Crystal & Space group & Case & Theory & Remark & Result \\
\hline
Mg7SiN6 & Pbcn & lithium incorporated on the magnesium sublattice & ML-r²SCAN with HSE06 band edges & further charges may be stable & (0/-) defect level above the top of the valence band 0.86 eV \\
hexagonal MoS2 (0001) on an orthorhombic BaCO3 (100) substrate & - & - & ML-r²SCAN+rVV10 & this method failed a lab check & work of separation (WoS) 0.29 J/m^2 \\
Li3(UO3)(OH) & P1 & - & ML-HSE & - & high-frequency dielectric constant ε∞ 3.41 \\
CsK2AlO3 (cesium potassium aluminum oxide) & C2/m & - & ML-r²SCAN & - & r2SCAN high-frequency relative permittivity 2.81 \\